Zr4Cu2In5 [I4/mmm] was studied in ML-DFT (r2SCAN), where its density of states at the Fermi energy equals 0.486 per eV per atom.

Zr3Rh2IrGa3 [P-62m] was studied in ML-DFT (r2SCAN), where its density of states at the Fermi energy equals 0.569 per eV per atom.

Pd3TeSe3 [R3m] was studied in ML-DFT (r2SCAN), where its density of states at the Fermi energy equals 0.458 per eV per atom.

Within ML-DFT (r2SCAN), Ca2HfRb3As4 [P-4m2] is found to have a density of states at the Fermi energy of 0.333 per eV per atom.

Within ML-DFT (r2SCAN), Au5MoPt4 [P4/mmm] is found to have a density of states at the Fermi energy of 0.600 per eV per atom.

ZrMnSn [P6_3/mmc] was studied in ML-DFT (r2SCAN), where its density of states at the Fermi energy equals 0.535 per eV per atom.

MnCu2Ir [P4/mmm] was studied in ML-DFT (r2SCAN), where its density of states at the Fermi energy equals 0.409 per eV per atom.

Within ML-DFT (r2SCAN), MgMn2Ni9 [C2/m] is found to have a density of states at the Fermi energy of 0.650 per eV per atom.